Formula  Space group  System  Method  Remark  Result
SiSbSe glass (atomic ratio Si:Sb:Se = 14:5:81)  -  -  ML-r2SCAN+D3  a learned potential made the glass  form. energy -0.14 eV per atom
I8 Ni8 O48 Pb7 Si1  P1, #1  -  ML-HSE06  -  estimated band gap 2.25 eV
bilayer of ScOCl  -  -  ML-r2SCAN+rVV10  this method failed a lab check  work of separation 0.209 J/m^2
La9Y3Al8Au16 intermetallic  C2/c, #15  -  ML-r2SCAN  -  shear modulus μ 29.5 GPa
S12 Si3 Y4(100) surface  P2_1/c, #14  from the bulk band edges  ML-r2SCAN+rVV10  -  ionization potential (IP) 6.23 eV
silver magnesium aluminum telluride AgMg2AlTe4  I-42m, #121  point defect N_{Te}  ML-r2SCAN+rVV10 with HSE06 band edges  further charges may be stable  charge-state transition level (1−/0) referenced to the VBM 0.24 eV
CuTe glass (atomic ratio Cu:Te = 17:83)  -  -  ML-r2SCAN  a learned potential made the glass  mass per unit volume 5.96 g/cc
ScHfIrAu intermetallic  P4mm, #99  -  ML-r2SCAN  -  electrical resistivity at 300 K 24.7 uOhm cm
barium sulfide BaS3  C2/m, #12  (100) surface plane  ML-r2SCAN+rVV10  -  surface energy σ 0.44 J/m^2
Co2W2Au intermetallic  P-3m1, #164  -  ML-HSE06  -  estimated band gap 0.00 eV
As8 Hf4 P8 Sc3 Y9  Cmc2_1, #36  -  ML-r2SCAN  -  Drude plasma frequency 2.85 eV
interface between crystalline Sc3YC4 and a-ZrO2, interfacial oxygen 7 nm⁻²  -  -  ML-r2SCAN  a learned potential made the glass  unrelaxed work of separation 3.38 J/m^2
CrSi/Si (001) Schottky junction, with F segregated at the interface  -  -  ML-r2SCAN with HSE06 band edges  this method failed a lab check  n-type barrier height 0.64 eV
In3AsSe6  P-1  Sb on In's site  ML-HSE06  further charges may be stable  charge-state transition level (1−/0) referenced to the VBM 1.32 eV
Hf–Te–Sr–O glass (13.4 at.% Hf, 11.9 at.% Te, 11.9 at.% Sr and 62.7 at.% O)  -  -  ML-r2SCAN+rVV10  a learned potential made the glass  energy of formation from the elements -2.74 eV per atom
Re (0001)/ZrNCl monolayer junction  -  -  ML-r2SCAN+rVV10  -  unrelaxed work of separation W_sep 0.45 J/m^2
amorphous SiO2/HfO2 with a mixed-oxide dipole layer (50% Be, 50% Tm, 10.9×10¹⁴ cations/cm²)  -  -  ML-r2SCAN  a learned potential made the glass; this method failed a lab check; the HfO2 is largely crystalline  gate threshold voltage shift -0.133 V
Cs8Dy3Fe4H3S13  P4/n  (100) surface, from the bulk band edges  ML-r2SCAN+rVV10  4f levels left out  ionization potential (IP) 3.76 eV
interface between Re3La and a-ZrO2, interfacial oxygen 7 nm⁻²  -  -  ML-r2SCAN  a learned potential made the glass  unrelaxed work of separation 3.13 J/m^2
amorphous Ge45As8Se47  -  -  ML-r2SCAN+D3  a learned potential made the glass  estimated band gap excluding tail states 1.44 eV
Ca4Sb2O (001) (I4/mmm)/GeSe (001) (Pnma)  -  -  ML-r2SCAN+rVV10  this method failed a lab check  work of separation 0.57 J/m^2
amorphous Si93Sr7 oxynitride with 40% N  -  -  ML-HSE06  a learned potential made the glass  estimated band gap Eg including band-tail states 4.35 eV
lead vanadium oxide PbV3O9  P42_12, #90  -  ML-r2SCAN+U  -  compression modulus 29.7 GPa
actinium iron oxide AcFeO3  Pm-3m, #221  -  ML-r2SCAN  -  static k value 52.2